triclinic HfLi2O3 in #2 was studied in ML-DFT-r2SCAN, where its minimum lattice thermal conductivity equals 1.4 W/(m K).

BaBiS2Cl in C2/m was studied in ML-r2SCAN shifted to the HSE06 gap with spin–orbit coupling, where its direct absorption at 589 nm equals 1 per μm.

LaPdAuP2 in I-4m2 was studied in ML-DFT-r2SCAN, where its wavelength (dip in reflectance) equals 611 nm.

monoclinic FeGa2P3Se12 in #5 was studied in ML-r2SCAN+U and HSE06, where its largest clamped film e31f equals 0.10 C/m².

Within ML-DFT-r2SCAN, orthorhombic ScMgSeN in #29 (absolute temperature 300 K) is found to have a lattice thermal conductivity in 100 nm grains of 5 W/(m K).

tetragonal Li4SiTe4 in #121 (absolute temperature 300 K) was studied in ML-r2SCAN+rVV10, where its lattice thermal conductivity (c) equals 2.2 W/(m K).

orthorhombic NbOB4 in #71 was studied in ML-DFT-r2SCAN, where its least unscreened plasma energy over polarisations equals 3.5 eV.

Within ML-DFT-r2SCAN, monoclinic InPdSr in #12 is found to have a resistivity times mean free path along best axis of 13 ×10⁻¹⁶ Ω m².

Within ML-r2SCAN shifted to the HSE06 gap, LaWAlO6 in Pnc2 is found to have an onset of direct absorption at 1 per μm of 4.7 eV.

tetragonal Ga5NaS8 in #119 was studied in ML-r2SCAN+rVV10, where its volume equals 21 Å³ per atom.

hexagonal CuNiSi in #194 was studied in ML-DFT-r2SCAN, where its permittivity at 633 nm (ε1) equals 1.

the TlBiS2 (0001)/orthorhombic BaTiO3 (100) interface was studied in ML-r2SCAN+rVV10, where its shortest distance across equals 2.8 Å.

Within ML-r2SCAN+U+rVV10 shifted to the HSE06 gap, Tl2HgMnBr6 in P42/mmc is found to have a direct absorption at 589 nm of 0 per μm.

Within ML-DFT-r2SCAN, TmCoNi2P in Ama2 is found to have a unscreened plasma energy of free electrons of 2.9 eV.

Within ML-r2SCAN+U, Ba2CoTaO6 in Fm-3m is found to have a vibrational free energy (1000 K) of -239 meV/atom.

Within ML-DFT-r2SCAN, a neutral Ga vacancy in Ga2Se3 in Cc (Ga-rich) is found to have a change of net moment of 1.0 μB.